Estimates, from a fitted model

For each compound: ML-estimated heat of formation [eV/atom]; ML-estimated melting point [K]; ML-estimated thermal conductivity [W/mK]
Ge1 Ti1 -0.68, 1800, 7.8
Br6 C1 K2 -0.96, 580, 0.53
Cl3 H2 K1 -1.26, 370, 1.4
Cu3 Rb1 0.10, 920, 51
Nb1 Pd1 -0.32, 2000, 46
Ti0.96Cu0.04H1.5 -0.45, 1300, 17
Ni2NbIn -0.25, 1600, 13
Fe3 Sb1 -0.03, 1300, 12